Estimates for ideal, clean interfaces

ML-r2SCAN+rVV10 run on Pb(001) on TiO2(001) (anatase structure) (remark: this method failed a lab check: a work of adhesion's change between two substrates) finished: interfacial cleavage energy = 0.51 J m-2
ML-r2SCAN+rVV10 run on indium(101) on top of HoTl(111) finished: work of separation (WoS) = 1.76 J m-2